Rough figures, taken from calculations and perturbed at random

At the approximate r2SCAN level, Ni migration by the interstitial mechanism in ZrO2 (P21/c) (monoclinic, charge 0) shows a migration barrier (within the (1 0 0) plane) of 1.8 eV.

At the approximate HSE06 level, Te at a site normally held by Si and C at an interstitial site on neighbouring sites in c-Si (remark: the host may rearrange around Te_Si–C_i(+1); the host may rearrange around Te_Si–C_i(0)) shows a thermodynamic +1/0 level above the valence band of 0.05 eV.

At the approximate HSE06 level, a complex of fluorine on the oxygen site and yttrium on the germanium site in α-quartz GeO2 (remark: Y_Ge can rearrange into a lower defect) shows a binding energy associated with F_O(+1) + Y_Ge(-1) → F_O–Y_Ge(0) of 1.83 eV.

At the approximate HSE06 level, a single F atom replacing O immediately neighbouring the P-on-Si substitution in α-quartz SiO2 (remark: the host may rearrange around F_O(0)) shows a binding energy for all-neutral constituents of 4.88 eV.

According to approximate HSE06, a single N atom replacing O and Sc on the Hf sublattice side by side in HfZrO4 (Pc) (an ordered alloy) has an association energy for N_O(+3) + Sc_Hf(-1) → N_O–Sc_Hf(+2) of 0.99 eV.

According to approximate HSE06, an In atom occupying a Sn site next to a vacancy on the Sn site in α-SnO (P4/nmm) has an association energy for In_Sn(-1) + v_Sn(-2) → In_Sn–v_Sn(-3) of -0.14 eV.

According to approximate HSE06, the Cl-on-O substitution in the first coordination shell of a single Mg atom replacing Cu in cuprite Cu2O (remark: Cl_O–Mg_Cu(0) can rearrange into a lower defect; Cl_O–Mg_Cu can rearrange into a lower defect) has a binding energy (positive if they attract) (Fermi level at mid-gap) of 0.39 eV.

At the approximate HSE06 level, the nearest-neighbour pair of one Lu atom in place of a host Hf atom and the Y-on-Hf substitution in monoclinic HfO2 shows a binding energy (positive if they attract) (between neutral defects) of 0.89 eV.

According to approximate HSE06, the first-neighbour pair formed by a single Sb vacancy and the H interstitial in zinc-blende GaSb (remark: v_Sb–H_i(-1) can rearrange into a lower defect; v_Sb–H_i(-3) can rearrange into a lower defect; v_Sb–H_i can rearrange into a lower defect; at or just beyond a band edge in HSE06) has a ε(-1/-3) − E_V of 0.54 eV.

At the approximate HSE06 level, the Ge_Al-La_Al complex in corundum (Al2O3) shows a binding energy with pair and constituents neutral of 0.12 eV.

According to approximate HSE06, a complex of Cl occupying one S site and an empty S lattice site at nearest-neighbour separation in 2H-MoS2 (remark: Cl_S–v_S(+1) has its parts in two layers) has a +1/0 ionization level above the VBM of 0.06 eV.

At the approximate HSE06 level, Ge at a Ga site beside F at a N site in hexagonal GaN shows a binding energy (positive if they attract) (between neutral defects) of 0.7 eV.